Estimated by a model fitted to DFT

- sinoite (disilicon dinitride oxide), N vacancy next to interstitial Cu: ML-HSE (remark: shallow levels aren't counted) transition level ε(+2/+1) measured from the VBM 1.57 eV